monoclinic Bi16In2CaSb2 (Cc, #9) by ML-r2SCAN+rVV10 → interband imaginary permittivity ε″ at 0.75 eV 96
orthorhombic Ga4PdBaSi2 (I222, #23) by ML-DFT-r2SCAN → interband imaginary permittivity ε″ at 0.75 eV 42.1
Sr2Mg4IrSn3 (Pmmm) by ML-DFT-r2SCAN → interband imaginary permittivity ε″ at 0.75 eV 22.0
monoclinic Nb4Mn2CN3 (C2/m, #12) by ML-DFT-r2SCAN → interband imaginary permittivity ε″ at 0.75 eV 44.9
monoclinic In2Al4Ca3 (C2/m, #12) by ML-DFT-r2SCAN → interband imaginary permittivity ε″ at 0.75 eV 26.2
rhombohedral ZrCr3Ba2 (R-3m, #166) by ML-DFT-r2SCAN → interband imaginary permittivity ε″ at 0.75 eV 32.9
tetragonal AuMo4Ti5 (P4/mmm, #123) by ML-DFT-r2SCAN → interband imaginary permittivity ε″ at 0.75 eV 65
Sn6Ga2Te3S (C2/m) by ML-r2SCAN+rVV10 → interband imaginary permittivity ε″ at 0.75 eV 32.9